# ML estimates for real and hypothetical materials (not calculations)

With ML-r²SCAN, we obtain for In7RhGeO8 in F-43m a conduction-band effective mass of 0.174 m₀.

With ML-r2SCAN+rVV10, we obtain for MoO5Sn in Cc a conduction-band effective mass of 1.60 m₀.

Calculations on NbO4W in Cmmm with ML-r2SCAN+U yield a conduction-band effective mass of 0.77 m₀.

With ML-r2SCAN+U, we obtain for Mn3Sb3H5O7 in Cm a conduction-band effective mass of 0.92 m₀.

Calculations on AgAlO6Ti2 in Pnma with ML-r²SCAN yield a conduction-band effective mass of 3.1 m₀.

Calculations on LaN3W in R3c with ML-r²SCAN yield a conduction-band effective mass of 0.76 m₀.

With ML-r²SCAN, we obtain for F6PdSr in R-3 a conduction-band effective mass of 6.2 m₀.

Calculations on O5Se2Zn in Pnnn with ML-r²SCAN yield a conduction-band effective mass of 1.34 m₀.